Calculated results with some random noise added

- alpha-Al2O3 (R-3c), Ga_Al-N_O pair: approximate HSE06 energy of the +2/+1 transition above the valence band top 1.43 eV
- 4H-SiC, sulfur in place of one carbon atom: approximate HSE06 transition level above valence band (+2/+1) 2.46 eV
- HfZrO4 (Pc), F on the O sublattice paired with substitutional Sc on the Hf site at nearest-neighbour distance, an ordered alloy: approximate HSE06 ε(0/-1) above the valence band maximum 5.49 eV
- monoclinic ZrO2, Ca occupying one Zr site next to the Al-on-Zr substitution: approximate HSE06 (remark: the host may rearrange around Al_Zr–Ca_Zr(-1)) -1/-3 level, VBM-referenced 2 eV
- monoclinic HfO2 (P21/c), interstitial Li atom and Zr on the Hf sublattice side by side: approximate HSE06 (remark: some electrons of Zr_Hf–Li_i(0) may be the host's own) E(+1/0) − E_VBM 5.11 eV
- rhombohedral LaAlO3 (R-3c), Hf_Al-N_O complex: approximate HSE06 (remark: Hf_Al–N_O(+4) has rearranged away from the named sites; Hf_Al–N_O(+4) may not be converged) thermodynamic charge transition level (+4/+2) from the valence band 1.46 eV